Estimates for ideal, clean interfaces

We ran ML-estimated r2SCAN+rVV10 on cubic Ni3Ge(111) deposited on Heusler Co2FeSi(111) and found that its work of separation is 4.15 J/m².
We ran ML-estimated r2SCAN+rVV10 on P-3m1 PtSe2(0001) on I4/mmm Ca4P2O(001) (remark: this method failed a lab check: work of separation) and found that its work of separation is 0.66 J/m².
We ran ML-estimated r2SCAN+rVV10 on C15 YRh2(100) deposited on orthorhombic YGe(001) and found that its work of separation is 2.86 J/m².
When P-6m2 MoC(10-10) on P63/mmc PdTe(10-10) is calculated with ML-estimated r2SCAN+rVV10, the work of separation is 2 J/m².
When C2/m CuAl(10-1) on I41/amd Sn(110) is calculated with ML-estimated r2SCAN+rVV10, the work of separation is 1.78 J/m².
We ran ML-estimated r2SCAN+rVV10 on a Ta(110)/ruthenium diboride-structured OsB2(110) stack (remark: this method has passed no lab check, and failed one on pairs that react) and found that its work of separation is 5.38 J/m².
We ran ML-estimated r2SCAN+rVV10 on P4/nmm ZrSiSe(001) on P4/nmm BiOCl(001) (remark: this method failed a lab check: work of separation) and found that its work of separation is 0.24 J/m².
We ran ML-estimated r2SCAN+rVV10 on B2 HoMg(100) deposited on hexagonal ZrB2(0001) and found that its work of separation is 4.26 J/m².
When tetragonal V8N(110) deposited on TaN(10-10) (P-6m2) is calculated with ML-estimated r2SCAN+rVV10, the work of separation is 4.07 J/m².
When I4/mmm In(001) on P-1 Fe3Al2Si3(001) is calculated with ML-estimated r2SCAN+rVV10 (remark: this method failed a lab check: work of separation), the work of separation is 2.29 J/m².
We ran ML-estimated r2SCAN+rVV10 on Fm-3m Ir(111) on Fm-3m Ba2MgWO6(100) (remark: this method failed a lab check: work of separation) and found that its work of separation is 1.44 J/m².
When AlB2-type YbSi2(11-20) deposited on cubic InP(111)A is calculated with ML-estimated r2SCAN+rVV10 (remark: this method failed a lab check: work of separation), the work of separation is 1.5 J/m².
We ran ML-estimated r2SCAN+rVV10 on cubic YSe(100) deposited on tetragonal TiAl(001) and found that its work of separation is 2.47 J/m².
When Pnma NiGe(001) on Fm-3m PbTe(100) is calculated with ML-estimated r2SCAN+rVV10 (remark: this method failed a lab check: work of separation), the work of separation is 0.94 J/m².
When hexagonal AgCoO2(10-10) deposited on rhombohedral CuGaO2(01-12) is calculated with ML-estimated r2SCAN+rVV10, the work of separation is 1.41 J/m².
When bcc K(110) deposited on cubic Laves phase PrPt2(110) is calculated with ML-estimated r2SCAN+rVV10, the work of separation is 1.17 J/m².
When spinel ZnRh2O4(110) deposited on rock-salt LiI(110) is calculated with ML-estimated r2SCAN+rVV10, the work of separation is 1.46 J/m².
When C15 NdMg2(111) deposited on hexagonal SrPd5(0001) is calculated with ML-estimated r2SCAN+rVV10, the work of separation is 3.8 J/m².
When L12 ScRh3(110) deposited on rhombohedral LaAlO3(11-20) is calculated with ML-estimated r2SCAN+rVV10 (remark: this method failed a lab check: work of separation), the work of separation is 1.87 J/m².
We ran ML-estimated r2SCAN+rVV10 on cubic TiN(100) deposited on B27-TiB(101) and found that its work of separation is 3.06 J/m².
We ran ML-estimated r2SCAN+rVV10 on rutile RuO2(110) deposited on cubic CdTe(110) (remark: this method failed a lab check: work of separation) and found that its work of separation is 0.97 J/m².
When P63/mmc Cd(10-10) on P42/mnm IrO2(101) is calculated with ML-estimated r2SCAN+rVV10, the work of separation is 1.84 J/m².
We ran ML-estimated r2SCAN+rVV10 on P42/mnm V8N(100) on P63/mmc Ru(10-10) and found that its work of separation is 6.08 J/m².
When P6/mmm YSi2(11-20) on P-3m1 Ti2O(01-11) is calculated with ML-estimated r2SCAN+rVV10, the work of separation is 2.08 J/m².